Crystal	Space group	System	Theory	Remark	Result
BaSc2(Sb2O7)2	P-1	-	ML-r2SCAN	-	low-frequency dielectric constant 12
orthorhombic Rb4Tl2TeO6	Pmn21	-	ML-r2SCAN	-	me* 0.9 m₀
Zr(0001)/K-terminated KMgF3(001) stack	-	-	ML-r²SCAN+rVV10 with HSE06 band edges	-	electron injection barrier 2.8 eV
amorphous Hf0.8Si0.2O1.71N0.19 on 4H-SiC	-	-	ML-r²SCAN with hybrid band edges	a learned potential made the glass; this method failed a lab check	CBO (barrier for electrons) 1.0 eV
amorphous In95Na5 oxide	-	-	ML-r²SCAN+rVV10	a learned potential made the glass	formation energy relative to the pure elements -1.8 eV/atom
ZrSi2/BP(110) Schottky junction	-	-	ML-r2SCAN	-	areal energy density of the interface 1.2 J/m^2
orthorhombic SrLaAgSi3	Fmmm	-	ML-r2SCAN	-	shear modulus μ 51 GPa
Ag(001)/Mo2B(101) stack	-	-	ML-r²SCAN+rVV10	this method failed a lab check	W_sep 2.7 J/m^2
orthorhombic CaMg2Zn(150)	Cmcm	-	ML-RPBE	-	RPBE-calculated hydrogen adsorption energy ΔE_H* -0.3 eV
AgC6XeF7	P-1	at 300 K	ML-r2SCAN	-	isotopically pure lattice thermal conductivity 1.1 W/m-K
BaTiO3–NaTa0.5Sb0.5O3 heterointerface, strained to SrTiO3 (001)	-	-	an ML model of a dielectric-dependent hybrid + SOC	this method failed a lab check	CBO (NaTa0.5Sb0.5O3 − BaTiO3) 1.1 eV
monoclinic Sr4Mg6Pt3Rh	C2/m	-	ML-r2SCAN	-	bulk modulus B 46 GPa
tetragonal Ba3Sr8Ge6Te9Se14	I4122	-	ML-r²SCAN+rVV10	-	effective mass of a hole (m*h) 0.8 m₀
cubic NaLaCoH6	F-43m	-	ML-r2SCAN	-	formation energy per atom -0.4 eV/atom
trigonal K2TeO3	P-3	H_i defect, in the growth that favours it most	ML-r²SCAN with HSE06 band edges	further charges may be stable	midgap formation energy 1.0 eV
amorphous Hf0.65Al0.18Zr0.17Ox	-	-	ML-r²SCAN+rVV10	a learned potential made the glass	density (d) 7.9 g/cc
triclinic Li8Ag25Po5Bi4Pd15	P1	-	ML-r2SCAN	-	plasma energy 3.0 eV
orthorhombic NCl3(001)	P212121	-	ML-r²SCAN+rVV10	-	E_vac − E_VBM 7.2 eV
trigonal CaRbIrF6	P-31c	-	ML-r2SCAN	-	bulk modulus B 35 GPa
tetragonal TmRhPd6(001)	P4/mmm	-	ML-r2SCAN	-	E_surf 1.7 J/m^2
amorphous Se46S54	-	-	ML-HSE06	a learned potential made the glass	estimated band gap excluding tail states 2.7 eV
crystalline NbRe on an amorphous HfO2 substrate	-	-	ML-r2SCAN	a learned potential made the glass; this method failed a lab check	Φm,eff 4.0 eV
monoclinic SrRh(PO4)2(001)	C2/m	-	ML-r2SCAN	-	E_surf 0.8 J/m^2
orthorhombic CuWO4	Pnma	-	ML-r²SCAN and HSE06	-	ε∞ 4.4
cubic Rh2AgSi(111)	Fm-3m	-	ML-r2SCAN	-	electron work function 4.4 eV
tetragonal BiOI(001) on cubic Y3Al5O12(110)	-	-	ML-r²SCAN+rVV10 with HSE06 band edges	-	VBO (BiOI − Y3Al5O12) -0.3 eV
TiSi on an amorphous Al2O3 substrate, interfacial oxygen 4.5 nm⁻²	-	-	ML-r2SCAN	a learned potential made the glass	W_sep (unrelaxed) 2.5 J/m^2
tetragonal Cr8FeCo6Si3Ge3(101)	P42/mmc	-	ML-r2SCAN	-	electron work function 4.3 eV
orthorhombic Ga4HfS8	Pmc21	-	ML-DD-r²SCANH with spin-orbit coupling	-	estimated band gap 2.6 eV
amorphous Ta0.62Hf0.3La0.08Ox	-	-	ML-r²SCAN+rVV10	a learned potential made the glass	density (d) 8.0 g/cc
amorphous Ga–Se–S (17 at.% Ga, 74 at.% Se and 9 at.% S)	-	-	ML-r²SCAN+rVV10	a learned potential made the glass	formation energy relative to the pure elements -0.2 eV/atom
monoclinic ordered Hf0.5Zr0.5PtSn(10-1)	Pm	-	ML-RPBE	-	RPBE-calculated hydrogen adsorption energy ΔE_H* -0.5 eV